Estimated by a model fitted to DFT

α-Al₂O₃, complex formed by an interstitial K atom and C at the O position by ML-estimated HSE06 (remark: shallow levels aren't counted) → (+5/+7) CTL above the VBM 0.66 eV
rhombohedral LaAlO₃ (space group R3̄c), complex formed by an interstitial Co atom and P at the O position by ML-estimated HSE06 → association energy ((P_{O}–Coᵢ)× formed from P_{O}′ + Coᵢ•, isolated defects minus complex) 0.74 eV
HfSiO₄ (space group I4₁/amd), complex formed by Ti at the Hf position and As at the Hf position by ML-estimated HSE06 (remark: shallow levels aren't counted) → (0/+1) CTL above the VBM 3.44 eV
cubic In₂O₃, complex formed by Ca at the In position and C at the In position by ML-predicted HSE06 → association energy ((C_{In}–Ca_{In})• formed from C_{In}• + Ca_{In}×, isolated defects minus complex) 1.32 eV
beta-Si₃N₄ (space group P6₃/m), complex formed by Zr at the Si position and La at the Si position by surrogate HSE06 → association energy ((La_{Si}–Zr_{Si})• formed from La_{Si}• + Zr_{Si}×, isolated defects minus complex) 0.51 eV
MgO (space group Fm3̄m), complex formed by Ti at the Mg position and Al at the Mg position by ML-predicted HSE06 → association energy ((Al_{Mg}–Ti_{Mg})• formed from Al_{Mg}• + Ti_{Mg}×, isolated defects minus complex) 0.07 eV
InGaZnO₄ (space group P2/m), complex formed by Ti at the Zn position and K at the Zn position, an ordered alloy by estimated HSE06 (remark: shallow levels aren't counted) → (+1/+2) CTL above the VBM 0.14 eV
wurtzite ZnO, Tiᵢ migration, +2 charge state by ML-estimated r2SCAN → migration barrier 1.06 eV
c-Si, complex formed by C on a lattice site and Ag on a lattice site by ML-HSE06 → association energy (Fermi energy at the conduction band edge, isolated defects minus complex) 0.89 eV
Si2N2O (space group Cmc21), Se migration by the interstitial mechanism, orthorhombic, charge 0 by estimated r2SCAN → migration barrier 0.69 eV
monoclinic HfO2 (space group P21/c), Fe on Hf's site next to N on O's site by ML-predicted HSE06 → association energy (Fermi level at the host's own trapped hole's level, isolated defects minus complex) 0.64 eV
ZB InP, complex formed by an interstitial Ni atom and Ga at the P position by ML-HSE06 (remark: shallow levels aren't counted) → acceptor ionization energy (-1/0) 1.01 eV
4H-SiC, complex formed by Ru at the C position and Mg at the Si position by ML-HSE06 (remark: shallow levels aren't counted) → (-2/-1) CTL above the VBM 3.06 eV
wurtzite GaN (space group P6₃mc), complex formed by Zn at the Ga position and Lu at the Ga position by estimated HSE06 → association energy (Fermi energy at the valence band edge, isolated defects minus complex) 0.11 eV
ZrO2 (space group P42/nmc), Ge migration by the vacancy mechanism, tetragonal, on Zr's site, paired with a vacancy of Zr, charge -4 by ML-HSE06 → migration barrier 3 eV
anatase TiO₂, complex formed by an interstitial C atom and a Ti monovacancy by estimated HSE06 (remark: shallow levels aren't counted) → (0/+2) CTL above the VBM 1.38 eV
bixbyite Y₂O₃, diffusion of the Te_{O}-V_{O} complex, +2 charge state by ML-predicted HSE06 → migration barrier 2.21 eV
alpha-quartz SiO2 (space group P3221), C on O's site next to Zn on Si's site by ML-estimated HSE06 (remark: shallow levels aren't counted) → acceptor ionization energy (-1/0) 4.32 eV
cuprite Cu₂O, Nᵢ migration, -1 charge state by ML-estimated r2SCAN → migration barrier 1.08 eV
β-Ga₂O₃, Yᵢ migration, +3 charge state by surrogate r2SCAN → migration barrier 1.13 eV
wurtzite BeO (space group P6₃mc), complex formed by an interstitial Na atom and Nb at the Be position by ML-HSE06 (remark: shallow levels aren't counted) → (+3/+4) CTL above the VBM 1.92 eV
hexagonal La₂O₃, complex formed by W at the La position and In at the La position by surrogate HSE06 → association energy ((In_{La}–W_{La})× formed from In_{La}× + W_{La}×, isolated defects minus complex) 0.23 eV
zinc-blende CdTe, diffusion of the S_{Te}-V_{Te} complex, neutral by surrogate r2SCAN → migration barrier 1.59 eV
molybdenite (MoS₂) (space group P6₃/mmc), complex formed by an interstitial Fe atom and Se at the S position by ML-predicted HSE06 (remark: shallow levels aren't counted) → donor ionization energy (0/+1) 0.17 eV